C$_7$H$_6$CuN$_5$ [P2$_1$, no. 4], (1 0 0)-oriented surface; ML-r2SCAN+rVV10; E$_{surf}$: 0.16 J/m2